Estimated by a model fitted to DFT

Crystal & Theory & Remark & Result \\
\hline
R-3m CaCN2(01-12) covered by Pna2_1 LiB3O5(100) & ML-estimated r2SCAN+rVV10 & - & interface separation energy 1.06 J/m² \\
Pt(001) on TiN(001) (rock salt structure) & ML-estimated r2SCAN+rVV10 & this method has passed no lab check, and failed one on pairs that react & work of interfacial separation per unit area 3.08 J/m² \\
Pm-3m HoTl(111) on Pm-3m Ca3PN(110) & ML-estimated r2SCAN+rVV10 & this method failed a lab check: work of separation & interface separation energy 1.44 J/m² \\
Ni(111) deposited on NaF(110) & ML-estimated r2SCAN+rVV10 & this method failed a lab check: a work of adhesion's change between two substrates & work of interfacial separation per unit area 0.6 J/m² \\
F-43m ZnS(110) on Cc Cu2SnS3(010) & ML-estimated r2SCAN+rVV10 & - & interface separation energy 1.32 J/m² \\
P2_1/m TiS3(001) covered by Pm-3m KZnF3(110) & ML-estimated r2SCAN+rVV10 & - & interface separation energy 0.24 J/m² \\
Pnma Cr3C(010) on P63/mmc Ta2AlC(0001) & ML-estimated r2SCAN+rVV10 & - & interface separation energy 6.25 J/m² \\
I-42m Ag2BaGeS4(100) covered by P6/mmm AlB2(0001) & ML-estimated r2SCAN+rVV10 & this method failed a lab check: work of separation & interface separation energy 1.18 J/m² \\
P4_2/mnm Ti2N(111) covered by P-3m1 NiTe2(0001) & ML-estimated r2SCAN+rVV10 & - & interface separation energy 2.52 J/m² \\
P4mm BaTiO3(100) on Pm-3m CsAu(110) & ML-estimated r2SCAN+rVV10 & - & interface separation energy 0.78 J/m² \\
Immm Na2PtO2(010) covered by P6_3/mmc AuSn(10-11) & ML-estimated r2SCAN+rVV10 & this method failed a lab check: work of separation & interface separation energy 1.04 J/m² \\
P4_2/nmc ZrO2(101) covered by Pm-3m PdCu3(100) & ML-estimated r2SCAN+rVV10 & this method failed a lab check: work of separation & interface separation energy 1.2 J/m² \\